Properties predicted by machine learning for real and hypothetical materials (not simulated directly).

With ML-DFT-r2SCAN, we obtain for La₃PdNi in Pm3̄m, #221 a bulk modulus of 51.3 GPa.

Calculations on W₂AlGe₃ in P4mm, #99 with ML-DFT-r2SCAN yield a bulk modulus of 192 GPa.